ML-r2SCAN+rVV10 with HSE06 band edges gives Ibam SiSe2(100) on a R-3m B6As(10-11) substrate a VBM of SiSe2 relative to B6As of 0.31 eV.
ML-r2SCAN+rVV10 with HSE06 band edges predicts that C2/m SrBi2O4(100) on a Pbam Bi2Al4O9(010) substrate, lattice match 2 has a VBM of SrBi2O4 relative to Bi2Al4O9 of 0.84 eV.